Estimated by a model fitted to DFT

[ML-predicted r2SCAN+rVV10] cubic LaSb(100) on tetragonal AgTaF6(001) (remark: this method failed a lab check: work of separation): work of separation per unit area = 1.01 J/m2
[ML-predicted r2SCAN+rVV10] cubic YZn(110) on hexagonal TaB2(10-11): work of separation per unit area = 2.94 J/m2
[ML-predicted r2SCAN+rVV10] marcasite-type OsSb2(010) on orthorhombic TlI(010): work of separation per unit area = 0.34 J/m2
[ML-predicted r2SCAN+rVV10] CsCl-type TmTl(111) on apatite Ca5P3O12F(0001) (remark: this method failed a lab check: work of separation): work of separation per unit area = 1.35 J/m2
[ML-predicted r2SCAN+rVV10] R-3 ScCl3(0001) on F-43m ScPdSb(110): work of separation per unit area = 0.3 J/m2
[ML-predicted r2SCAN+rVV10] orthorhombic Pd3B(001) on tetragonal TaO2(100): work of separation per unit area = 1.11 J/m2
[ML-predicted r2SCAN+rVV10] cubic CoSi(111) on trigonal MgCl2(0001) (remark: this method failed a lab check: work of separation): work of separation per unit area = 0.67 J/m2
[ML-predicted r2SCAN+rVV10] Pm-3m HoMg(110) on Ia-3 Dy2O3(110) (remark: this method failed a lab check: work of separation): work of separation per unit area = 1.97 J/m2
[ML-predicted r2SCAN+rVV10] cubic SrTl(100) on hexagonal SrAs(10-10) (remark: this method failed a lab check: work of separation): work of separation per unit area = 1.15 J/m2
[ML-predicted r2SCAN+rVV10] cubic ScPt(110) on spinel Co3O4(110) (remark: this method failed a lab check: work of separation): work of separation per unit area = 4.36 J/m2
[ML-predicted r2SCAN+rVV10] Hf(0001) on ZrSiO4(101) (zircon structure) (remark: this method failed a lab check: a work of adhesion's change between two substrates): interface separation energy = 1.99 J/m2
[ML-predicted r2SCAN+rVV10] I4/mmm NbPd3(112) on R-3m KLaTe2(10-11) (remark: this method failed a lab check: work of separation): work of separation per unit area = 1.23 J/m2
[ML-predicted r2SCAN+rVV10] orthorhombic GeSe(100) on scheelite-type SrZnF4(112): work of separation per unit area = 0.32 J/m2
[ML-predicted r2SCAN+rVV10] tetragonal CuAu(110) on cubic GaAs(111)B (remark: this method failed a lab check: work of separation): work of separation per unit area = 1.7 J/m2
[ML-predicted r2SCAN+rVV10] trigonal PtSe2(0001) on rock-salt NdTe(100): work of separation per unit area = 0.93 J/m2
[ML-predicted r2SCAN+rVV10] Pb(001)/diamond-structured C(111) interface (remark: this method failed its lab check): interface separation energy = 0.52 J/m2
[ML-predicted r2SCAN+rVV10] cubic CaO(100) on scheelite-type SrZnF4(001): work of separation per unit area = 0.93 J/m2
[ML-predicted r2SCAN+rVV10] cubic Ca(111) on orthorhombic Zr3AlN(021): work of separation per unit area = 2 J/m2
[ML-predicted r2SCAN+rVV10] monoclinic NbSb2(20-1) on orthorhombic YGe3(010): work of separation per unit area = 2.01 J/m2
[ML-predicted r2SCAN+rVV10] orthorhombic YFeO3(100) on rhombohedral BiAlO3(11-20): work of separation per unit area = 3.09 J/m2
[ML-predicted r2SCAN+rVV10] R-3m RbErO2(0001) on C2/m ZnV2O6(10-1): work of separation per unit area = 0.47 J/m2
[ML-predicted r2SCAN+rVV10] δ-NbN(100) on orthorhombic Ag3Sn(100): work of separation per unit area = 1.38 J/m2
[ML-predicted r2SCAN+rVV10] bcc Mo(110) on CaCu5-type ThIr5(0001): work of separation per unit area = 5.82 J/m2
[ML-predicted r2SCAN+rVV10] cubic LuRh2(111) on cubic ScB12(111): work of separation per unit area = 5.85 J/m2
[ML-predicted r2SCAN+rVV10] rhombohedral LiPb(11-20) on hexagonal PtSn(10-10): work of separation per unit area = 1.27 J/m2
[ML-predicted r2SCAN+rVV10] D022 NbGa3(101) on fcc Ag(111): work of separation per unit area = 2.35 J/m2
[ML-predicted r2SCAN+rVV10] P63/mmc Sm(0001) on Fm-3m ScB12(111): work of separation per unit area = 4.47 J/m2
[ML-predicted r2SCAN+rVV10] P4/nmm TaMoN(001) on I4/mcm Mo5Si3(100): work of separation per unit area = 2.49 J/m2
[ML-predicted r2SCAN+rVV10] bcc W(100) on hexagonal Sm(0001): work of separation per unit area = 3.82 J/m2
[ML-predicted r2SCAN+rVV10] tetragonal Sn(110) on orthorhombic Pd7Se4(110): work of separation per unit area = 2.11 J/m2
[ML-predicted r2SCAN+rVV10] hexagonal Ti(10-11) on tetragonal AgGaSe2(103) (remark: this method failed a lab check: work of separation): work of separation per unit area = 3.02 J/m2
[ML-predicted r2SCAN+rVV10] P6222 NbSi2(10-10) on Fm-3m Cu(110): work of separation per unit area = 3.45 J/m2